Surrogate-model predictions

- HfO2 (Pca21), interstitial Fe carrying total charge +2, polar orthorhombic: ML-estimated r2SCAN rate-limiting migration barrier 2.58 eV